Output of a DFT surrogate for real and hypothetical materials

1. Sr2ZrSnSi2O10 (P-1): ML-r²SCAN highest polar longitudinal frequency 1025 cm-1
2. LaMgB5O10 (P21/c): ML-r²SCAN highest polar longitudinal frequency 1460 cm-1
3. Li2HgGeSe2S2 (C2): ML-r2SCAN+rVV10 and r2SCAN highest polar longitudinal frequency 441 cm-1
4. C24H20BCs (I-42m): ML-r2SCAN+rVV10 and r2SCAN highest polar longitudinal frequency 3154 cm-1
5. CaLa2O4 (Cmcm): ML-r²SCAN highest polar longitudinal frequency 576 cm-1
6. Tm2Ti2O7 (P21): ML-r²SCAN highest polar longitudinal frequency 830 cm-1
7. Co2(NbO4)(OH) (Pnnm): ML-r2SCAN+U and HSE06 highest polar longitudinal frequency 3337 cm-1
8. Rb2SiP2 (Ibam): ML-r2SCAN+rVV10 and r2SCAN highest polar longitudinal frequency 482 cm-1
9. CaAs2O4 (C2/m): ML-r2SCAN+rVV10 and r2SCAN highest polar longitudinal frequency 819 cm-1
10. CaNi2MnF8 (R3): ML-r2SCAN+U and HSE06 highest polar longitudinal frequency 539 cm-1
11. C15H12N2O2 (P21): ML-r2SCAN+U and HSE06 highest polar longitudinal frequency 3323 cm-1
12. YFeSc2O6 (P-1): ML-r2SCAN+U and HSE06 highest polar longitudinal frequency 719 cm-1
13. YCu2TlO4 (P-3m1): ML-r²SCAN highest polar longitudinal frequency 713 cm-1
14. CaHfN2 (R-3m): ML-r²SCAN highest polar longitudinal frequency 626 cm-1
15. BaSr2CaSe4 (P2/m): ML-r2SCAN and r2SCAN+rVV10 highest polar longitudinal frequency 222 cm-1
16. Pa3Al2GaGe3O18 (P-1): ML-r²SCAN highest polar longitudinal frequency 875 cm-1
17. Li2YUF8 (I-4): ML-r2SCAN+U and HSE06 highest polar longitudinal frequency 557 cm-1
18. CaNiCo2O6 (C2/m): ML-r²SCAN highest polar longitudinal frequency 690 cm-1
19. C12H18N4O6U (P-1): ML-r²SCAN highest polar longitudinal frequency 3386 cm-1
20. Ca2CuF6 (Cmce): ML-r2SCAN and HSE06 highest polar longitudinal frequency 569 cm-1
21. NbZnMo2O8 (C2/c): ML-r²SCAN highest polar longitudinal frequency 835 cm-1
22. BaCo3V2O8(OH)2 (R-3m): ML-r2SCAN+U and HSE06 highest polar longitudinal frequency 3295 cm-1
23. SiC3O8 (C2/m): ML-r²SCAN highest polar longitudinal frequency 1792 cm-1
24. BaAu2S4 (I41/a): ML-r²SCAN highest polar longitudinal frequency 365 cm-1
25. MgSc2Te2Se2 (R3m): ML-r2SCAN+rVV10 and r2SCAN highest polar longitudinal frequency 323 cm-1
26. Nd2MgAg8SnTe10 (I-4): ML-r²SCAN highest polar longitudinal frequency 240 cm-1
27. Ba2ZnSbAs (Cmc21): ML-r2SCAN+rVV10 and r2SCAN highest polar longitudinal frequency 217 cm-1
28. Ca(GaH4)2 (Fddd): ML-r²SCAN highest polar longitudinal frequency 2026 cm-1
29. β-Cu2As2O7: ML-r2SCAN and HSE06 highest polar longitudinal frequency 996 cm-1
30. Sr4CaO5 (I4/m): ML-r2SCAN+rVV10 and HSE06 highest polar longitudinal frequency 494 cm-1
31. LiSbTeO6 (P21/m): ML-r²SCAN highest polar longitudinal frequency 837 cm-1
32. AgPtClS2 (P212121): ML-r²SCAN highest polar longitudinal frequency 404 cm-1